Surrogate-model predictions

| Crystal | Theory | Remark | Work of separation [J m⁻²] |
|---|---|---|---|
| SiO₂(001) [P4₁2₁2] on a HfZrO₄(001) [P2₁] [ferroelectric hafnia (100)] substrate | surrogate r²SCAN+rVV10 | - | 3.13 |
| Cmcm ZrSi2(021) on R-3m NaInS2(10-14) | surrogate r²SCAN+rVV10 | this method failed a lab check: work of separation | 0.65 |